At the ML-HSE06 level, substitutional N in P in P-1 (remark: further charges may be stable) shows a transition level above valence band (0/-1) of 2.06 eV.